At the ML-r²SCAN level, KGaGeSe4 (Pnma) shows a clamped-ion permittivity ε_∞ computed with the r2SCAN functional of 5.14.
According to ML-r2SCAN+rVV10, RuAl(100) with a ZrSiSe(001) overlayer, coincidence cell 2 (remark: this method failed a lab check) has a work per unit area to separate the interface into two free surfaces of 2.76 J/m^2.
According to ML-r2SCAN+rVV10, I41/amd TiO2(112) on Immm RbO(011), fit 2 (remark: this method failed a lab check) has a work per unit area to separate the interface into two free surfaces of 0.47 J/m^2.
At the ML-r2SCAN+rVV10 level, Se(10-10) with an Al(110) overlayer (remark: this method failed a lab check) shows a work per unit area to separate the interface into two free surfaces of 1.50 J/m^2.
According to ML-r2SCAN with HSE06 band edges, a hydrogen interstitial defect (Hᵢ) in tetragonal tricadmium silicate (Cd₃SiO₅) (P4/nmm, tetragonal) (remark: further charges may be stable) has a donor level (0/+1) above E_v of 2.49 eV.
According to ML-r2SCAN+rVV10, monoclinic Y₅PTe₅ (C2/m, monoclinic) has an enthalpy of formation of -1.72 eV/atom.
According to ML-HSE06 + SOC, the interface of Si₀.₆₂₅Ge₀.₃₇₅ with Cd₀.₁₂₅Mg₀.₈₇₅S, coherently strained to (001)-oriented Si₀.₇₅Ge₀.₂₅ (remark: this method failed a lab check) has a CBO (second layer − the first layer) of 0.31 eV.
According to ML-r2SCAN+U, triclinic CuTi₃O₇ (P-1, triclinic) has an enthalpy of formation of -2.82 eV/atom.
At the ML-r2SCANh level, Rb2Zn2Ge8AsP9 (R-3) (remark: without LO-TO splitting) shows a highest-frequency Γ mode without LO–TO splitting of 396 cm⁻¹.
At the ML-HSE06 + SOC level, the interface of Al₀.₈₁₂₅Ga₀.₁₈₇₅As with Al₀.₃₇₅Ga₀.₆₂₅As, coherently strained to (001)-oriented Zn₀.₄₃₇₅Mg₀.₅₆₂₅S (remark: this method failed a lab check) shows a VBO (first layer − the second layer) of -0.27 eV.
At the ML-r2SCAN+rVV10 with HSE06 band edges level, a hydrogen interstitial defect (Hᵢ) in rhombohedral yttrium chloride (YCl₃) (R-3, rhombohedral) (in the growth that favours it most) (remark: further charges may be stable) shows a formation energy with the Fermi level at midgap of 1.95 eV.
At the ML-r²SCAN level, the (0001) surface of ScIn2CON (R-3m) shows an E_vac − E_VBM of 5.17 eV.
At the ML-r2SCAN+rVV10 level, the Te–S exchange defect in orthorhombic SrCuScTeS₂ (Cmcm, orthorhombic) (charge: 0) shows a formation energy of a pair of neighbouring anti-site defects of 0.27 eV.
At the ML-HSE level, orthorhombic GeTeS (Pnma, orthorhombic) shows an estimated bandgap energy of 0.80 eV.
At the ML-HSE06 + SOC level, the interface of MgS with AlP, coherently strained to (110)-oriented GaP₀.₈₇₅Sb₀.₁₂₅ (remark: this method failed a lab check) shows a VBO (first layer − the second layer) of -1.75 eV.
At the ML-r²SCAN level, orthorhombic Co₈SbP₇ (Immm, orthorhombic) (remark: without LO-TO splitting) shows a highest-frequency Γ mode without LO–TO splitting of 441 cm⁻¹.
According to ML-DD-RSH-CAM, the phosphorus vacancy (V(P)) in monoclinic S₅P₈ (C2/m, monoclinic) (remark: further charges may be stable) has a donor level (0/+1) above E_v of 0.91 eV.
According to ML-r²SCAN, amorphous Si93Sc7 oxide (remark: a learned potential made the glass) has an estimated electronic gap counting tail states of 4.99 eV.
According to ML-r²SCAN, hexagonal Ce₃LaGeS₇ (P6₃, hexagonal) (at 300 K) has a lattice thermal conductivity without isotope scattering of 1.60 W/mK.
According to ML-HSE06 + SOC, the interface of Al₀.₆₈₇₅Ga₀.₃₁₂₅Sb with In₀.₄₃₇₅Al₀.₅₆₂₅As₀.₂₅Sb₀.₇₅, coherently strained to (001)-oriented AlSb (remark: this method failed a lab check) has a CBO (second layer − the first layer) of -0.32 eV.
According to ML-r2SCAN+rVV10, orthorhombic Cs₆Li₅AlAs₂Te₂Se₂ (Pccm, orthorhombic) has an average electron effective mass of 0.45 mₑ.
At the ML-r²SCAN level, BaBO3 (Pnma) (at 300 K) shows a lattice thermal conductivity without isotope scattering of 1.93 W/mK.
According to ML-r2SCAN with HSE06 band edges, indium at the zinc position (In(Zn)) in rhombohedral ZnPtF₆ (R-3, rhombohedral) (remark: further charges may be stable) has a donor level (0/+1) above E_v of 2.79 eV.
According to ML-r2SCAN+rVV10 with HSE06 band edges, P21/c MoO2(10-1) on P21212 As2SO6(001) (remark: this method failed a lab check) has an n-type SBH of 3.15 eV.